None of the values below was calculated or measured; each is a machine-learned estimate of what the named method would yield. Some random noise has been added.

For a vacancy of Sn next to Bi on Sn's site in rutile SnO2 (P42/mnm), we find the ML-HSE06 binding energy (positive if they attract) (between neutral defects) to be about 2.2 eV.
With the ML-HSE06 functional, the binding energy E_b (neutral defects, positive if bound) for the (Ni_Si + Cl_C) complex in 4H-carborundum works out to 4.8 eV.
The short answer is that the ML-HSE06 pairing energy for neutral pair from neutral constituents (positive = bound) for Bi on Ge's site next to La on Ge's site in zinc-blende SiGe (F-43m, an ordered alloy) is 1.2 eV.
Q: What is the ML-r2SCAN+rVV10 relaxed interfacial work of separation for Cu(111) on MgB₂(101̄1) (aluminium diboride structure) with a sheet density of 8.9e14 H atoms per cm² between them (remark: this method has passed no lab check, and failed one on pairs that react)? A: about 1.3 J m⁻².
ML-HSE06 predicts the binding energy (positive if they attract) (between neutral defects) for the palladium–molybdenum complex (Pd$_{i}$–Mo$_{Ga}$) in wurtzite GaN to be 1.2 eV.
Property: interstitial trapping energy; system: the defect in Si made by adding interstitial Hf to the dopant-decorated vacancy B3V (remark: all defects neutral); ML-HSE06 value: 5.08 eV.
For reference, the ML-HSE06 E_b (> 0 is attractive) for neutral defects for a complex of oxygen at an interstitial site and strontium at a substitutional site in carbon (C) (Fd-3m) is 2.66 eV.
Q: What is the ML-HSE06 binding energy E_b for neutral pair from neutral constituents (energy cost of separating the pair) for the Zr interstitial next to an As-for-Ga substitution in zinc blende GaSb (F4̄3m)? A: 1.17 eV.
This section concerns an extra Cu atom between lattice sites bound to a monovacancy with two Al substituted in its first shell in diamond-cubic Ge (Fd-3m), whose capture energy (drop in energy on adding one neutral interstitial to the neutral cluster) in ML-HSE06 is about 2.67 eV.
For reference, the ML-HSE06 binding energy (positive if they attract) (between neutral defects) for Ag on Ge's site next to interstitial Li in zinc-blende SiGe (F-43m, an ordered alloy) is 1.7 eV.
In this work, the E_bind (positive = bound) for neutral pair from neutral constituents for the In–Au complex (In_Si–Au_Si) in diamond cubic silicon (Fd-3m, no. 227) at the ML-HSE06 level is 0.50 eV.
We consider the vacancy-dopant cluster P2ZnV in diamond-cubic Ge (Fd-3m) (remark: all defects neutral), for which the ML-HSE06 overall binding energy is 3.44 eV.
Entry for an interstitial H atom at the GdSi₂ (ThSi2 type)/Ge(111) interface (remark: an idealized interface): ML-r²SCAN minimum segregation energy (interface minus semiconductor interior, at the most favourable site) = -1.56 eV.
The short answer is that the ML-HSE06 Eb (isolated defects minus complex) for neutral pair from neutral constituents for Re on Ge's site next to interstitial Cr in diamond-cubic Ge (Fd-3m) is 2.6 eV.
Here the interfacial segregation energy (energy at the preferred interface site, taking the semiconductor interior as zero) for the Ru_i defect at the buried interface of Mo₃Ge-covered Si(100) (remark: an idealized interface) is given by ML-r²SCAN as -2.7 eV.
Question: For a vacancy whose nearest neighbours include one S and three Al in Ge (remark: all defects neutral), what is the total binding energy in ML-HSE06? Answer: 3.53 eV.
For ReO₃(110) (rhenium trioxide structure) covered first with H at a coverage of 3/4 ML and then with Au(111) (remark: not checked against measurements), the film-substrate work of separation (including relaxation, with the impurity remaining on the surface where it is more stable) at the ML-r²SCAN level of theory is 0.04 J m⁻².
